Calculated results with some random noise added

At the approximate HSE06 level, a complex of substitutional calcium on the hafnium sublattice and fluorine in place of one oxygen atom in monoclinic HfO2 shows a binding energy at E_F = mid-gap of 0.94 eV.